A fitted model's guesses:

| compound | symmetry | method | 450 nm reflectance [%] |
|---|---|---|---|
| Zr4Mo | P-1 | ML-r2SCAN meta-GGA | 55.4 |
| La3AlSn2 | Pnma | ML-r2SCAN meta-GGA | 46.1 |
| Ag7GeSb2 | I4/mmm | ML-r2SCAN meta-GGA | 49.1 |
| Ba6La2Mg19In2 | Imm2 | ML-r2SCAN meta-GGA | 59.5 |
| Er9Al8In16Fe9 | Immm | ML-r2SCAN meta-GGA | 54.2 |
| Nb3MnMo4 | Pmmm | ML-r2SCAN meta-GGA | 57.1 |
| YCuAu2 | Pmmn | ML-r2SCAN meta-GGA | 46.1 |
| LaNi2Bi2 | P4/nmm | ML-r2SCAN meta-GGA | 44.3 |